Approximate values from a learned model (not simulated directly):

crystal; symmetry; functional; shear modulus of elasticity [GPa]
Ba1 Ca8 Sr4; C2/m; ML-DFT (r2SCAN); 6.6